# Estimates from a network trained on simulations for materials that may not exist (not simulated directly)

Crystal & Symmetry & System & Method & IP [eV] \\
\hline
MgIn2Te2S2 & R-3m & (0001) surface, from the bulk band edges & ML-HSE06 & 5.9 \\
(2-1-12) trigonal SrSbAsO₆ surface & #149 & from the bulk band edges & ML-r2SCAN & 7.8 \\
rhombohedral strontium nickel bismuth oxide (Sr₂NiBi₂O₈) & #148 & (01-12) facet, from the bulk band edges & ML-r2SCAN & 5.7 \\
monoclinic silver tin phosphide (Ag₃SnP₇) & #11 & (0 0 1) facet, from the bulk band edges & ML-HSE06 & 4.8 \\